These calculated values have been blurred a little, so none is exact.

The approximate DFT-HSE06 value of the E$_{bind}$ for neutral pair from neutral constituents (positive means attraction) for the $\mathrm{F_{O}}$–$\mathrm{F_{O}}$ complex in monoclinic ZrO$_2$ is about 0.19 eV.
Density functional theory with approximate DFT-r2SCAN puts the E$_{bind}$ for $\mathrm{Al_{La}}^{0}$ + $\mathrm{Ge_{La}}^{-3}$ -> ($\mathrm{Al_{La}}$–$\mathrm{Ge_{La}}$)$^{-3}$ (positive means attraction) for the $\mathrm{Ge_{La}}$–$\mathrm{Al_{La}}$ complex in hexagonal La$_2$O$_3$ (P$\bar{3}$m1, #164) at 1.0 eV.
Checked the approximate DFT-HSE06 (+1/0) charge transition level above the VBM for the $\mathrm{B_{Si}}$–$\mathrm{Al_{Si}}$ complex in β-Si$_3$N$_4$ (remark: the host may rearrange around Al_Si–B_Si(+1)) and got -0.36 eV.
Modelling Mo with Be in solid solution (900 K) with approximate DFT-r2SCAN, one finds that the E$_{seg}$,min is -2.0 eV.
What does approximate DFT-r2SCAN give for the segregation energy from bulk GaAs of Bi substituting for As at the AlAs/GaAs(001) heterointerface (0.78×10¹⁴ atoms/cm²)? 0.02 eV.
When a Σ7 twist (111) grain boundary in Cu with its roomy atom taken out, in a 2-fold cell is treated with approximate DFT-r2SCAN, the GB segregation energy E$_{seg}$ per defect is about -0.96 eV.
The approximate DFT-HSE06 prediction for the impurity energy in bulk Si$_{0.5}$Ge$_{0.5}$ relative to bulk silicon of the F interstitial at the interface between Si$_{0.5}$Ge$_{0.5}$ and the Si(001) substrate (1.69×10¹⁴ atoms/cm²) (remark: the alloy is an ordered stand-in) is about 0.01 eV.
In approximate DFT-r2SCAN, the site energy when replacing nitrogen in the second atomic layer of GaN, with the main interface site taken as zero associated with P substituting for N at the AlN/GaN(0001) heterointerface (2.85×10¹⁴ atoms/cm²) is about -0.01 eV.
Checked the approximate DFT-r2SCAN (-1/-2) charge transition level above the VBM for the $\mathrm{V_{B}}$–$\mathrm{N_{B}}$ complex in h-BN (P6$_3$/mmc, #194) and got about 3.47 eV.
Next is vanadium migration by the vacancy mechanism in Rh (Fm-3m, fcc, on Rh's site, paired with a vacancy of Rh), where approximate DFT-r2SCAN puts the E$_{form}$(vacancy) at 2.13 eV.
[approximate DFT-HSE06] The E$_{bind}$ for neutral pair from neutral constituents (positive means attraction) for the $\mathrm{H_{i}}$–$\mathrm{N_{O}}$ complex in rutile GeO$_2$ (P4$_2$/mnm, #136) is about 3.64 eV.
Approximate r²SCAN+rVV10 with HSE06 band edges | InGaO$_3$(11$\bar{2}$0) [P6$_3$/mmc] grown on magnesium phosphide (100) [Ia$\bar{3}$] | conduction band offset (InGaO$_3$ relative to Mg$_3$P$_2$) | about -2.1 eV
Note on the $\mathrm{N_{i}}$–$\mathrm{S_{N}}$ complex in 2H-AlN (remark: S_N–N_i(+4) has rearranged away from the named sites; S_N–N_i(+4) may not be converged): E$_{bind}$ for $\mathrm{S_{N}}^{+1}$ + $\mathrm{N_{i}}^{+3}$ -> ($\mathrm{S_{N}}$–$\mathrm{N_{i}}$)$^{+4}$ (positive means attraction) with approximate DFT-r2SCAN is -0.72 eV.
Density functional theory with approximate r²SCAN+rVV10 with HSE06 band edges puts the electron barrier height for ML tin monosulfide in contact with silver(100) (remark: this method failed a lab check: a barrier's change between two contacts, against spectra) at about 0.9 eV.
